A fitted model's guesses for possibly hypothetical materials

compound & symmetry & case & theory & remark & (0/−1) charge transition level below the CBM [eV] \\
\hline
CsAlGeS3 & P21/m & Ge vacancy & ML-HSE & further charges may be stable & 1.72 \\
ordered Mg$_{0.25}$Zn$_{0.75}$S & #215 & lithium at the zinc position & ML-HSE & further charges may be stable & 3.12 \\
Na$_2$Pd(IO$_3$)$_6$ & #143 & nickel at the sodium position & ML-HSE & further charges may be stable & 0.39 \\
ordered Ga$_{0.25}$Al$_{0.75}$As & #215 & magnesium at the gallium position & ML-r2SCAN with HSE06 band edges & further charges may be stable & 1.85 \\
BeZnSi2P4 & I-4 & C on P's site & ML-r2SCAN with HSE06 band edges & further charges may be stable & 1.92 \\
Zn$_3$Te$_2$Se & #9 & fluorine at the selenium position & ML-HSE & further charges may be stable & 0.81 \\
ruthenium disulfide (RuS$_2$) & #160 & sulfur-on-ruthenium antisite defect & ML-HSE & further charges may be stable & 0.41 \\
bismuth pentafluoride (BiF$_5$) & #87 & tin at the bismuth position & ML-HSE & further charges may be stable & 1.58 \\
Sr$_2$YAlS$_5$ & #36 & cobalt at the sulfur position & ML-HSE & further charges may be stable & 0.81 \\
sodium ditungstate (Na$_2$W$_2$O$_7$) & #2 & hydrogen in an interstitial position & ML-r2SCAN with HSE06 band edges & further charges may be stable & 0.36 \\
ScSb$_3$Te$_6$ & #8 & antimony vacancy defect & ML-r2SCAN+rVV10 with HSE06 band edges & further charges may be stable & 0.81 \\
alumina (Al$_2$O$_3$) & #167 & iron at the aluminum position & ML-HSE & further charges may be stable & 3.75 \\
CaSi$_7$P$_{10}$ & #1 & phosphorus vacancy defect & ML-DD-RSH-CAM & further charges may be stable & 0.21 \\
Ca$_2$AuSb & #225 & nitrogen at the antimony position & ML-r2SCAN+rVV10 with HSE06 band edges & further charges may be stable & 0.17 \\
Cu$_2$CdSiTe$_4$ & #121 & lithium at the cadmium position & ML-HSE & further charges may be stable & 1.29 \\
Sr$_2$ZnP$_2$ & #139 & interstitial phosphorus & ML-HSE & further charges may be stable & 0.62 \\